About these data: all values are estimated by a machine-learned model of the named method and are neither calculated nor measured. Some random noise has been added.

For a substitutional Be atom at the interface of Be on SiGe(001) (remark: an idealized interface), the interface segregation energy (lowest-energy interface site minus semiconductor bulk site) expected from ML-estimated r2SCAN is about -0.8 eV.
Entry for WGe2 (MoSi2 type) on Si(110) with Sn on a host lattice site at the interface (remark: an idealized interface): ML-estimated r2SCAN minimum segregation energy (interface minus semiconductor interior, at the most favourable site) = about -0.24 eV.
Estimated dopant segregation energy (positive if the dopant prefers the semiconductor interior to every interface site) for a single Bi atom replacing Ge at the interface between CaSi (CrB type) and Ge(001) (remark: an idealized interface) (ML-estimated r2SCAN): -1.07 eV.
The ML-estimated r2SCAN segregation energy (best interface site versus semiconductor bulk, negative values favour pile-up) for substitutional B at the Si(001) face beneath a layer of YZn (relaxed from COD 1541248) (remark: an idealized interface) is -0.9 eV.
Next is the P_Si substitutional defect where HfMo2 meets Si(001) (remark: an idealized interface), where ML-estimated r2SCAN puts the best-site segregation energy (interface minus semiconductor interior) at -1.0 eV.
If ML-estimated r2SCAN is used for the Be-on-Si substitution at the interface between CaGe and Si(001) (remark: an idealized interface), the resulting segregation energy (energy change on moving the dopant from inside the semiconductor to its most stable interface site) is -1.2 eV.
Within ML-estimated r2SCAN, the interface segregation energy for a single W interstitial at the interface of Rh2Si (Co2Si type) on Si(111) (remark: an idealized interface) comes to about -2.7 eV.
According to ML-estimated r2SCAN, the dopant segregation energy (positive if the dopant prefers the semiconductor interior to every interface site) for one P atom in place of a host Si atom at the boundary between Si(110) and a film of Hf5Ge3 (remark: an idealized interface) equals about -1.3 eV.
The ML-estimated r2SCAN result for the best-site segregation energy of Sn substituting for Ge at an interface site in the Nb3Ge/Ge(111) stack (remark: an idealized interface) is about -0.05 eV.
Here the bulk-to-interface transfer energy (dopant energy at the best interface site minus that in the semiconductor) for FeB4 on Si(110) with the Ta_i defect at the interface (remark: an idealized interface) is given by ML-estimated r2SCAN as -2.7 eV.
ML-estimated r2SCAN predicts the interfacial dopant segregation energy for As on the Si sublattice at the junction of Hf2Cu and Si(110) (remark: an idealized interface) to be -1.10 eV.
In this work, the best-site segregation energy for an interface between Ti3Au and Si(001) containing an interstitial Cl atom (remark: an idealized interface) at the ML-estimated r2SCAN level is about -3.4 eV.
